Machine-learning estimates, not calculations

* LaRh2(111) (Fd-3m) with an YSi2(001) (I4_1/amd) overlayer: estimated r2SCAN+rVV10 interface separation energy 3.31 J m⁻²
* GaAs(110) (F-43m) with an YSi2(101) (I4_1/amd) overlayer: estimated r2SCAN+rVV10 (remark: this method failed a lab check: work of separation) interface separation energy 1.31 J m⁻²
* Ti2O(0001) (P-3m1) with a Ti8C5(0001) (R-3m) overlayer: estimated r2SCAN+rVV10 interface separation energy 5.78 J m⁻²
* P6/mmm ZrB2(10-11) on Fm-3m Na2S(111): estimated r2SCAN+rVV10 (remark: this method failed a lab check: work of separation) interface separation energy 0.59 J m⁻²
* Im-3m Na(110) on Pnma Sr3SiO(100): estimated r2SCAN+rVV10 (remark: this method failed a lab check: work of separation) interface separation energy 0.44 J m⁻²
* Ir2Si(100) (Pnma) with a Ni3S2(01-12) (R32) overlayer: estimated r2SCAN+rVV10 interface separation energy 3.36 J m⁻²
* NaN3(01-12) (R-3m) with a Ca(100) (Fm-3m) overlayer: estimated r2SCAN+rVV10 (remark: this method failed a lab check: work of separation) interface separation energy 0.55 J m⁻²
* Im-3m Ra(110) on Fm-3m ThSe(100): estimated r2SCAN+rVV10 interface separation energy 0.63 J m⁻²
* Fd-3m PrPt2(100) on Im-3m K(111): estimated r2SCAN+rVV10 interface separation energy 1.18 J m⁻²
* Fm-3m Cu(111) on Pm-3m YMg(110): estimated r2SCAN+rVV10 interface separation energy 2.77 J m⁻²
* P21/m ZrTe3(001) on I-42d CdGeAs2(110): estimated r2SCAN+rVV10 (remark: this method failed a lab check: work of separation) interface separation energy 0.25 J m⁻²
* Ta3B2(100) (P4/mbm) with a SrGa4(101) (I4/mmm) overlayer: estimated r2SCAN+rVV10 interface separation energy 3.48 J m⁻²
* Li3N(11-20) (P6/mmm) with a ZnS(10-10) (P6_3mc) overlayer: estimated r2SCAN+rVV10 interface separation energy 1.54 J m⁻²
* Ta(110) (Im-3m) with a TiSb2(101) (I4/mcm) overlayer: estimated r2SCAN+rVV10 interface separation energy 3.5 J m⁻²
* KO(010) (Cmce) with a Ti5Si4(101) (P4_12_12) overlayer: estimated r2SCAN+rVV10 (remark: this method failed a lab check: work of separation) interface separation energy 0.73 J m⁻²
* F-43m ScNiSb(100) on F-43m InP(100): estimated r2SCAN+rVV10 interface separation energy 2.19 J m⁻²
* YMg(110) (Pm-3m) with a La(111) (Fm-3m) overlayer: estimated r2SCAN+rVV10 interface separation energy 1.72 J m⁻²
* ZrSiS(001) (P4/nmm) with a TiW(100) (Fd-3m) [bcc (100)] overlayer: estimated r2SCAN+rVV10 interface separation energy 2.27 J m⁻²
* YPtSb(100) (F-43m) with a Ni3Se2(10-11) (R32) overlayer: estimated r2SCAN+rVV10 (remark: this method failed a lab check: work of separation) interface separation energy 1.27 J m⁻²
* ZnIn2Se4(100) (I-4) with a TiAl3(001) (I4/mmm) overlayer: estimated r2SCAN+rVV10 (remark: this method failed a lab check: work of separation) interface separation energy 1.42 J m⁻²
* Al(111)/TiSi2(010) (C54 structure): estimated r2SCAN+rVV10 (remark: this method has passed no lab check, and failed one on pairs that react) work of interfacial separation per unit area 2.33 J m⁻²
* Pm-3m CoAl(110) on Amm2 BaTiO3(100): estimated r2SCAN+rVV10 (remark: this method failed a lab check: work of separation) interface separation energy 1.96 J m⁻²
* GaP(110) (F-43m) with a TlBr(110) (Pm-3m) overlayer: estimated r2SCAN+rVV10 interface separation energy 0.68 J m⁻²
* Ir(111) (Fm-3m) with a HoRh(111) (Pm-3m) overlayer: estimated r2SCAN+rVV10 interface separation energy 4.16 J m⁻²
* BN(0001) (P6_3/mmc) with an ErNiSb(110) (F-43m) overlayer: estimated r2SCAN+rVV10 interface separation energy 0.43 J m⁻²
* Ni2Si(101) (Pnma) with a MnAs(10-10) (P6_3/mmc) overlayer: estimated r2SCAN+rVV10 interface separation energy 2.41 J m⁻²
* Ti3AlC(100) (Pm-3m) with a V3Sn(110) (Pm-3n) overlayer: estimated r2SCAN+rVV10 interface separation energy 4.37 J m⁻²
* Co(0001)/TiAl-terminated Ti3AlN(001) (antiperovskite structure): estimated r2SCAN+rVV10 (remark: this method has passed no lab check, and failed one on pairs that react) work of interfacial separation per unit area 3.74 J m⁻²
* Fd-3m LaRh2(100) on I-42m Cu2CdSiTe4(001): estimated r2SCAN+rVV10 (remark: this method failed a lab check: work of separation) interface separation energy 1.72 J m⁻²
* RuAl(110) (Pm-3m) with a Zr5Te4(110) (I4/m) overlayer: estimated r2SCAN+rVV10 interface separation energy 1.98 J m⁻²
* HfRu(111) (Pm-3m) with a Nd(0001) (P6_3/mmc) overlayer: estimated r2SCAN+rVV10 interface separation energy 3.46 J m⁻²
* SiSe2(100) (Ibam) with a SrZnO2(001) (Pnma) overlayer: estimated r2SCAN+rVV10 interface separation energy 0.26 J m⁻²